Surrogate-model predictions

zinc-blende AlAs (F-43m), P atom occupying an Al site beside Mo at an Al site by ML-predicted HSE06 => binding energy (positive if they attract) (Mo_Al(+1) + P_Al(+1) → Mo_Al–P_Al(+2)) 0.16 eV
SiC, Fe_C + V_C complex [-2], 4H by ML-r2SCAN => migration barrier 4.28 eV
sapphire (Al2O3), nearest-neighbor pair of a K_Al substitution and Fe replacing an Al atom by ML-predicted HSE06 => complex binding energy for total charge +2 0.68 eV
YOF (R-3m), B on Y moving with a neighbouring V_Y [-3], rhombohedral by ML-estimated r2SCAN => diffusion barrier 2.43 eV
ZnSe, Be_i^+2, zinc-blende by surrogate r2SCAN => migration energy 0.65 eV
wurtzite GaN, complex of Nb in place of one Ga atom and a S_N substitution by estimated HSE06 => binding energy (positive if they attract) (Nb_Ga(+2) + S_N(+1) → Nb_Ga–S_N(+3)) -1.18 eV
monoclinic HfO2 (P21/c), complex of Nb substituting for Hf and a Li_i interstitial by surrogate HSE06 => association energy for Nb_Hf(+1) + Li_i(+1) → Nb_Hf–Li_i(+2) -0.09 eV
Ge (Fd-3m), Se_i carrying total charge +1, diamond-cubic by ML-estimated r2SCAN => migration enthalpy 1.21 eV
rhombohedral LaAlO3, nearest-neighbor pair of a Be atom at an interstitial site and an Y atom occupying a La site by ML-predicted HSE06 (remark: shallow levels aren't counted) => +2/0 level below the conduction band minimum 0.62 eV
hexagonal BN, B substituting for N with a single Ca atom replacing B as its nearest neighbour by surrogate HSE06 (remark: shallow levels aren't counted) => transition level above valence band (+2/+1) 1.04 eV
SiO2, interstitially diffusing P with charge +5, α-quartz by ML-predicted HSE06 => migration barrier 1.89 eV
Si3N4 (P63/m), mobile interstitial Fe in the +2 charge state, β-phase by estimated HSE06 => migration barrier 0.3 eV
rutile GeO2, In replacing a Ge atom paired with interstitial F by surrogate HSE06 (remark: shallow levels aren't counted) => transition level below conduction band (0/-1) 2.94 eV
hafnon, HfSiO4, C at a site normally held by O with Na substituting for Si as its nearest neighbour by surrogate HSE06 (remark: shallow levels aren't counted) => 0/-1 level, VBM-referenced 3.42 eV
hexagonal La2O3, Ca on La's site next to interstitial O by surrogate HSE06 => energy gain upon Ca_La(-1) + O_i(0) → Ca_La–O_i(-1) 0.24 eV
zinc-blende SiGe (F-43m), Sc substituting for Si directly beside one O atom in place of a host Ge atom, an ordered alloy by ML-HSE06 => complex binding energy with E_F at the conduction band's bottom 1.48 eV
zinc-blende ZnS (F-43m), nearest-neighbor pair of a Li_Zn substitution and substitutional silver on the zinc sublattice by ML-HSE06 => binding energy when E_F lies at the conduction band's bottom -0.4 eV
monoclinic ZrO2, one N atom in an interstitial position paired with interstitial Ni at nearest-neighbour distance by estimated HSE06 (remark: shallow levels aren't counted) => E(+5/+4) − E_VBM 0.72 eV
zinc-blende GaAs, S substituting for As next to Ta in place of one Ga atom by surrogate HSE06 => binding energy in the neutral charge state 0.38 eV
BAs (F-43m), Zr on interstitial sites in the +1 charge state, zinc-blende by estimated r2SCAN => long-range migration barrier 2.87 eV
diamond cubic Si (Fd-3m), S on Si's site next to Ti on Si's site by surrogate HSE06 (remark: shallow levels aren't counted) => charge transition level (+2/+1) below the conduction band minimum 0.69 eV
HfZrO4 (Pc), Ga substituting for Zr beside Cd substituting for Hf, an ordered alloy by estimated HSE06 => pair binding energy (Cd_Hf(-1) + Ga_Zr(-1) → Cd_Hf–Ga_Zr(-2)) 0.21 eV
Sc2O3 (Ia-3), W in interstitial configuration carrying total charge +3, bixbyite by surrogate r2SCAN => migration energy 2.31 eV
YF3, Zr_i in the +4 charge state, orthorhombic by estimated r2SCAN => activation energy for migration 2.32 eV